# Predictions of a model fitted to DFT for materials that may not exist

BaHf0.75Ti0.25O3–Ba0.5Ca0.5TiO3 heterointerface on a (001) PrScO3 substrate by an ML model of a dielectric-dependent hybrid+SOC (remark: this method failed a lab check) -> conduction band offset E_c(Ba0.5Ca0.5TiO3) − E_c(BaHf0.75Ti0.25O3) -0.77 eV
tungsten mononitride (0001) [P-6m2]/barium nickelate (10-10) [P6_3/mmc] by ML-r2SCAN+rVV10 with HSE06 band edges (remark: this method failed a lab check) -> electron Schottky barrier 0.68 eV
BaSrZnO3 (space group P2) by ML-DFT-r2SCAN -> ε_inf 3.82
Na(110) on Ti-ended Ti3AlC2(0001) (312 MAX structure) by ML-r2SCAN+rVV10 (remark: this method failed a lab check) -> work of interfacial separation per unit area 1.39 J m-2
Sc5Ge6 (space group Cmmm) by ML-DFT-r2SCAN -> unscreened plasma frequency ω_p from the r²SCAN functional 3.31 eV
Ba8As5H (space group I-4) by ML-r2SCAN+rVV10 -> effective mass of holes 1.17 mₑ
Y3RuSb4(120) slab (space group Pmc2_1) by ML-RPBE -> ΔE_ads(OOH) at the RPBE level 2.06 eV
Cmcm Sr3Sn2O7(100) on F-43m BAs(100) by ML-r2SCAN+rVV10 with HSE06 band edges -> valence band offset E_v(Sr3Sn2O7) − E_v(BAs) -3.87 eV
Sr9Ca3CeGeCl3 (space group P4mm) by ML-DFT-r2SCAN -> unscreened plasma frequency ω_p from the r²SCAN functional 1.34 eV
bilayer of La2GeI2 by ML-r2SCAN+rVV10 (remark: this method failed a lab check) -> separation work 0.197 J m-2
SrH2 (space group Pnma) by ML-DFT-r2SCAN -> direction-averaged phonon thermal conductivity of the isotopically pure crystal at 300 K from the Boltzmann transport equation with r2SCAN 9.2 W m⁻¹ K⁻¹
InAlAs (81.25% In)–In0.5Al0.25Ga0.25As heterointerface on a (110) MgS0.5Te0.5 substrate by ML-HSE06+SOC (remark: this method failed a lab check) -> conduction band offset E_c(In0.5Al0.25Ga0.25As) − E_c(In0.8125Al0.1875As) 0.03 eV
Ba5La15Te24 (space group P1), neutral Te vacancy, Te-rich by ML-r2SCAN+rVV10 -> E_f 4.10 eV
TiCaPd2(013) slab (space group Immm) by ML-DFT-r2SCAN -> work function 3.24 eV
bilayer of CuTe2Br by ML-r2SCAN+rVV10 (remark: this method failed a lab check) -> separation work 0.314 J m-2
non-crystalline Si–Sb–Te (25 at.% Si, 17 at.% Sb and 58 at.% Te) by ML-r2SCAN+rVV10 (remark: a learned potential made the glass) -> formation energy relative to the pure elements 0.01 eV atom⁻¹
Sc3Bi2SbIr4Pd2 (space group I4/mmm), neutral Sb vacancy, Sb-rich by ML-DFT-r2SCAN -> E_f 2.42 eV
SrRuY2 (space group P2_1/m) by ML-DFT-r2SCAN -> predicted energy band gap 0.00 eV
Ba2CdUSe6 (space group C2/m) by ML-r2SCAN+rVV10 -> E_f -1.58 eV atom⁻¹
amorphous LaTaO4 on Ge by ML-r2SCAN with hybrid band edges (remark: a learned potential made the glass; this method failed a lab check) -> conduction band offset E_c(LaTaO4) − E_c(Ge) 2.51 eV
amorphous Si0.7Er0.3O1.85 on Si by ML-r2SCAN with hybrid band edges (remark: a learned potential made the glass; this method failed a lab check; 4f levels left out) -> conduction band offset E_c(Si0.7Er0.3O1.85) − E_c(Si) 2.34 eV
amorphous Al32Si23B23La22 oxide by ML-DFT-r2SCAN (remark: a learned potential made the glass) -> static relative permittivity 9.5
LiHf6Zr10O29N (space group P1), at 300 K by ML-DFT-r2SCAN -> κ_lat without phonon-isotope scattering 4.6 W m⁻¹ K⁻¹
strontium zirconate (110) [Pm-3m] on bismuth vanadate (110) [C2/c] by ML-r2SCAN+rVV10 with HSE06 band edges -> valence band offset E_v(SrZrO3) − E_v(BiVO4) -0.04 eV
TlGa3O6 (space group Pna2_1) by ML-PBE0 (remark: without LO-TO splitting) -> top zone-centre optical mode 767 cm⁻¹
YGa2 contact on silicon(110) by ML-DFT-r2SCAN -> interface energy E_int 0.70 J m-2
In0.25Ga0.75As0.4375P0.5625/GaAs0.4375P0.5625 on Si0.5Ge0.5(001) by ML-HSE06+SOC (remark: this method failed a lab check) -> conduction band offset E_c(GaAs0.4375P0.5625) − E_c(In0.25Ga0.75As0.4375P0.5625) 0.16 eV
Y5Al3Sn5Ge2(-411) slab (space group P1) by ML-r2SCAN+rVV10 -> surface energy σ 1.03 J m-2
Ni7RhO16 (space group P-3m1) by ML-r2SCAN+U+rVV10 -> bulk elastic modulus 83 GPa
YSb2O4Cl (space group P42_12) by ML-DFT-r2SCAN -> average electron effective mass 0.52 mₑ
Pb4SnTeS4 (space group R3m), substitutional Tl on the Pb site by ML-r2SCAN+rVV10 with HSE06 band edges (remark: further charges may be stable) -> charge-state transition level (0/-1) referenced to the VBM 0.00 eV
MgFe2O4 (space group Imma), (100) surface by ML-DFT-r2SCAN -> VBM depth below vacuum 5.57 eV